Estimates for ideal, clean interfaces

Formula & Method & Remark & Work of separation W$_{sep}$ [J/m²] \\
\hline
F-43m ErNiSb(110) on F-43m InAs(110) & ML-r²SCAN+rVV10 & - & 1.82 \\
Ce(001) on Ta-ended TaN(10−11) (tungsten carbide structure) & ML-r²SCAN+rVV10 & this method has passed no lab check, and failed one on pairs that react & 3.16 \\
I4/mmm Mn2Au(001) on Cmcm CaPtO3(001) & ML-r²SCAN+rVV10 & this method failed a lab check: work of separation & 2.72 \\
La(111) coating on WB(112) & ML-r²SCAN+rVV10 & this method has passed no lab check, and failed one on pairs that react & 3.23 \\
TaSe$_3$(10$\bar{1}$) (P2$_1$/m) on top of TiC(100) (Fm$\bar{3}$m) & ML-r²SCAN+rVV10 & - & 0.33 \\
P63/mcm Zr5Al3C(10-10) on Pm-3m CuAu3(110) & ML-r²SCAN+rVV10 & - & 3.51 \\
IrO$_2$(110) (P4$_2$/mnm) on top of Cu$_2$CdSiTe$_4$(001) (I$\bar{4}$2m) & ML-r²SCAN+rVV10 & this method failed a lab check: work of separation & 0.99 \\
Cu$_3$Au(111) coating on ScB$_2$(10$\bar{1}$1) & ML-r²SCAN+rVV10 & this method has passed no lab check, and failed one on pairs that react & 2.87 \\
KTaO$_3$(110) (Pm$\bar{3}$m) on top of BaTiO$_3$(100) (P4mm) & ML-r²SCAN+rVV10 & - & 1.44 \\
CoGa$_3$(001) (P4$_2$/mnm) on top of ZnTe(110) (F$\bar{4}$3m) & ML-r²SCAN+rVV10 & this method failed a lab check: work of separation & 1.07 \\
Pnma Sb2Se3(100) on Fm-3m SrO(100) & ML-r²SCAN+rVV10 & - & 0.32 \\
Co$_2$FeAl(110) (Fm$\bar{3}$m) on top of W(110) (Pm$\bar{3}$n) & ML-r²SCAN+rVV10 & - & 4.69 \\
P4/mmm MnIr(112) on Cmcm YGe(010) & ML-r²SCAN+rVV10 & - & 3.39 \\
CdS(100) (F$\bar{4}$3m) on top of LaP(100) (Fm$\bar{3}$m) & ML-r²SCAN+rVV10 & - & 1.2 \\
TbMg(110) (Pm$\bar{3}$m) on top of GdGaO$_3$(100) (Pnma) & ML-r²SCAN+rVV10 & this method failed a lab check: work of separation & 1.94 \\
P6222 TaGe2(10-10) on P63/mmc TiSe(10-10) & ML-r²SCAN+rVV10 & - & 1.51 \\
HfIr$_3$(100) (Pm$\bar{3}$m) on top of SrSb$_2$O$_6$(10$\bar{1}$2) (P$\bar{3}$1m) & ML-r²SCAN+rVV10 & this method failed a lab check: work of separation & 3.1 \\
Pm-3m BaNbO3(110) on I4/mmm WSi2(001) & ML-r²SCAN+rVV10 & - & 1.77 \\
YSi$_2$(001) (I4$_1$/amd) on top of CoAl(110) (Pm$\bar{3}$m) & ML-r²SCAN+rVV10 & - & 3.28 \\
Pd$_2$Si(11$\bar{2}$1) (P$\bar{6}$2m) on top of Li$_2$CN$_2$(101) (I4/mmm) & ML-r²SCAN+rVV10 & this method failed a lab check: work of separation & 0.85 \\
Pm-3m Ti3InN(111) on P-31c Ti6O(0001) & ML-r²SCAN+rVV10 & - & 4.85 \\
InAs(110) (F$\bar{4}$3m) on top of CdSnAs$_2$(101) (I$\bar{4}$2d) & ML-r²SCAN+rVV10 & - & 0.73 \\
Ni$_3$Si(110) (Pm$\bar{3}$m) on top of CaZrO$_3$(010) (Pnma) & ML-r²SCAN+rVV10 & this method failed a lab check: work of separation & 1.76 \\
KErS$_2$(0001) (R$\bar{3}$m) on top of RbErO$_2$(0001) (R$\bar{3}$m) & ML-r²SCAN+rVV10 & - & 0.89 \\